Learned estimates of DFT results for known or invented materials

amorphous Si0.49Y0.28Mg0.13Sc0.1O1.68 / ML-HSE06 (remark: a learned potential made the glass) / predicted energy gap including band tails: 5.69 eV
rhombohedral As(0001) grown on tetragonal CuGaS2(110) / ML-r2SCAN+rVV10 (remark: this method failed a lab check) / ideal work of separation: 0.33 J m-2
CdAs2 (cadmium diarsenide) (I4_122), Se_{As} defect, in the growth that favours it most / ML-r2SCAN+rVV10 with HSE06 band edges (remark: further charges may be stable) / defect formation energy E^f for a mid-gap Fermi level: 0.82 eV
CdZn4Se5 (R3m), Nd_{Cd} defect / ML-r2SCAN with HSE06 band edges (remark: further charges may be stable; 4f levels left out) / ε(+1/0) − Ev: 1.92 eV
Mg3Si2SnTe3S12 (P2_1/m), F_{Te} defect / ML-HSE06 (remark: further charges may be stable) / ε(+1/0) − Ev: 0.48 eV
BaNbSbO6 (P-31c), vanadium at the Nb position / ML-HSE06 (remark: further charges may be stable) / ε(0/-1) − Ev: 2.87 eV
NiMgVO4F (C2/c) / ML-r2SCAN / εs: 8.6
Dy5Cd4Ga (P4/mmm), (105) slab / ML-r2SCAN / WF: 3.70 eV
Ti2MnHg (Fm-3m) / ML-r2SCAN+rVV10 / predicted bandgap energy: 0.00 eV
BeAl2Se4 (Pnma), (001) slab / an ML model of the study of adsorption in HSE06 (starting from r2SCAN's structures) / energy of adsorption of CO from the Heyd–Scuseria–Ernzerhof (HSE06) functional: -0.55 eV
interface of LaGa0.75In0.25O3 with CaZr0.5Ti0.5O3 on a (001) SrTiO3 substrate / an ML model of a dielectric-dependent hybrid + spin-orbit coupling (remark: this method failed a lab check) / valence band offset (LaGa0.75In0.25O3 relative to CaZr0.5Ti0.5O3): 0.21 eV
YCoGeB2 (P4/nmm) / ML-r2SCAN / predicted bandgap energy: 0.00 eV
TiAgIn (F-43m) / ML-r2SCAN / optical dielectric constant: 26.7
Mn2FePaO6 (R3), at 300 K / ML-r2SCAN+U / lattice thermal conductivity κl in the absence of isotopic disorder: 3.8 W/mK
MnVF7 (Pbcn) / ML-r2SCAN+U / ΔHf: -2.91 eV atom⁻¹
amorphous Ge0.15Si0.59Te0.26 / ML-r2SCAN (remark: a learned potential made the glass) / low-frequency dielectric constant: 15.9
orthorhombic CoGe2(110) grown on hexagonal HfB2(0001), lattice match 2 / ML-r2SCAN+rVV10 (remark: this method failed a lab check) / ideal work of separation: 4.30 J m-2
WCr2Ga (Amm2) / ML-r2SCAN / unscreened plasma frequency: 2.41 eV
amorphous Zr0.63Nb0.37O2.185 / ML-r2SCAN+rVV10 (remark: a learned potential made the glass) / energy of formation ΔEf: -3.34 eV atom⁻¹
ScTa2Zn4 (I4/mmm) / ML-r2SCAN / resistivity ρ at 300 K: 26.3 μΩ·cm
CrNi5Sb (P4/mmm), Sb migration by the interstitial mechanism, path: the easiest / ML-r2SCAN+rVV10 on a learned potential's paths / migration barrier: 0.91 eV
a-SiO2/(Be,Nd)Ox/a-HfO2 (Be:Nd = 75:25 in the interlayer) / ML-r2SCAN (remark: a learned potential made the glass; this method failed a lab check; the HfO2 is largely crystalline) / threshold-voltage change (ΔVTH): -0.143 V
Pd(111)/Nb2O5(111) interface / ML-r2SCAN+rVV10 with HSE06 band edges / φBn: 0.99 eV
BaSr2As3S9 (C2/c) / ML-r2SCAN+rVV10 / valence-band hole effective mass: 3.6 mₑ